C$_{20}$H$_{20}$Cl$_2$MnF$_4$O$_2$ [P-1] by ML-r2SCAN+rVV10 => modulus of elasticity in shear 5.3 GPa
Ru$_2$ZrTaO$_8$ [Cmmm] by ML-r2SCAN+U => modulus of elasticity in shear 93 GPa
ZrPtIn$_5$ [P4/mmm] by ML-r2SCAN => modulus of elasticity in shear 24.4 GPa
Ca$_3$Ni$_7$Ga$_2$ [R-3m] by ML-r2SCAN => modulus of elasticity in shear 51 GPa
AlVSbAu [I4/mmm] by ML-r2SCAN+rVV10 => modulus of elasticity in shear 35.9 GPa
AuCrO$_4$ [P2$_1$/m] by ML-r2SCAN+U => modulus of elasticity in shear 14.7 GPa
Al$_2$NiCu [P4/mmm] by ML-r2SCAN => modulus of elasticity in shear 72 GPa
CdZnSiBiSbTe [P3m1] by ML-r2SCAN+rVV10 => modulus of elasticity in shear 19.9 GPa
Ta$_2$Ti$_{20}$V$_3$N$_5$ [Pbcm] by ML-r2SCAN => modulus of elasticity in shear 83 GPa
MoCu$_3$Si$_8$P$_{12}$ [P1] by ML-r2SCAN => modulus of elasticity in shear 56 GPa
Na$_3$Ga$_3$SiTe$_4$Se$_4$ [Pc] by ML-r2SCAN+rVV10 => modulus of elasticity in shear 10.3 GPa
CuMn$_2$(Sb$_2$O$_7$)$_2$ [P2$_1$/c] by ML-r2SCAN+U => modulus of elasticity in shear 80 GPa
Sr$_2$Au$_7$Ge [P-4m2] by ML-r2SCAN => modulus of elasticity in shear 12.4 GPa
Zr$_2$Mo$_3$Ge$_4$ [P2$_1$/c] by ML-r2SCAN => modulus of elasticity in shear 88 GPa
La$_3$CoGa$_5$ [P-62m] by ML-r2SCAN => modulus of elasticity in shear 37.0 GPa
Na$_2$In$_3$ZrTe$_6$ [R-3m] by ML-r2SCAN+rVV10 => modulus of elasticity in shear 20.1 GPa